Values estimated by a neural network for real and hypothetical materials (not simulated directly).

Compound; Symmetry; Method; Directionally averaged lattice thermal conductivity κl at 300 K for a monoisotopic composition (Peierls–Boltzmann equation, r2SCAN) [W/m-K]
In5P8S5; C2; ML-r2SCAN; 2.4